Rough figures, taken from calculations and perturbed at random.

For a system consisting of cobalt hopping between interstitial positions in Si (q=0, unpaired electrons: 1), the approximate HSE06 barrier to long-range migration in three dimensions is 0.0 eV.
The entry for Zn substituting for Al, Ga or In at the In₀.₅Al₀.₅As/In₀.₅Ga₀.₅As(001) interface (0.72×10¹⁴ atoms/cm²) records the approximate r2SCAN energy of segregation to the interface from within In₀.₅Ga₀.₅As as about 0.01 eV.
Checked the approximate PBE0 E_bind (Ca_Zr⁰ + Sc_Zr⁰ -> (Ca_Zr-Sc_Zr)⁰, isolated defects minus complex) for the calcium-scandium pair (Ca_Zr–Sc_Zr) in monoclinic ZrO₂ (remark: the host may rearrange around Ca_Zr–Sc_Zr(0); the host may rearrange around Ca_Zr(0)) and got 0.67 eV.
The approximate r2SCAN+rVV10 with HSE06 band edges prediction for the conduction band offset Ec(film) − Ec(substrate) of cubic strontium zirconate (110)/rhombohedral neodymium aluminate (112̄0) (remark: 4f levels left out) is about -1.0 eV.
For a system consisting of P21/c Bi2O3(10-1) on Cmc21 SrBi2Ta2O9(100), the approximate r2SCAN+rVV10 with HSE06 band edges valence band offset Ev(film) − Ev(substrate) is about 1.29 eV.
The table lists the approximate HSE06 (Ansatz, unrelaxed) energy change on segregation from the bulk for the boron impurity occupying silicon site 2 in plane 3, surrounded by 4 Si, at an amorphous Ti₀.₅₀Si₀.₅₀ contact on silicon (sample 22) as about -0.22 eV.
For Li as an interstitial at the interface of Ge on Si(110) (1.59×10¹⁴ per cm²), the solute energy difference (germanium interior minus silicon interior) at the approximate r2SCAN level of theory is -0.11 eV.
The approximate r2SCAN+rVV10 with HSE06 band edges prediction for the valence band offset Ev(bottom layer) − Ev(top layer) of monolayer MoSTe stacked on monolayer WSeTe (remark: this method failed a lab check: barrier for holes) is -0.05 eV.
If approximate HSE06 is used for the aluminum-fluorine pair (Al_Hf–F_O) in m-HfO₂, the resulting charge-state transition level (+/0) under the CBM is 5.05 eV.
Question: For Pb_Ge or Pb_Si at the Si₀.₇₅Ge₀.₂₅/Si(001) interface (0.84×10¹⁴ atoms/cm²) (remark: the alloy is an ordered stand-in), what is the energy of segregation to the interface from within Si₀.₇₅Ge₀.₂₅ in approximate r2SCAN? Answer: about -0.02 eV.
Q: What is the approximate r2SCAN charge-state transition level (2+/+) referenced to the VBM for the nitrogen-vacancy pair (N_B–Vac_B) in hexagonal BN (remark: N_B–v_B(+2) may not be converged)? A: 0.53 eV.
At the approximate r2SCAN+rVV10 with HSE06 band edges level, the p-type Schottky barrier height for the orthorhombic zirconium monogermanide (010)/orthorhombic disilicon dinitride oxide (110) contact (remark: this method failed a lab check: a barrier's change between two metals on one substrate) is about 3.15 eV.
For the conduction band offset Ec(second layer) − Ec(first layer) of a MgTe₀.₆₈₇₅S₀.₃₁₂₅/zinc telluride heterostructure, pseudomorphic on ZnTe(001), approximate HSE06 + SOC yields 0.07 eV.
With approximate r2SCAN, the GB segregation energy at the energetically preferred site for Be solute in Ni at 500 K is -0.63 eV.
For a silver tantalate/barium titanate heterostructure, pseudomorphic on BaTiO₃(001), the valence band offset Ev(first layer) − Ev(second layer) at the approximate dielectric-dependent hybrid + SOC level of theory is about 0.2 eV.
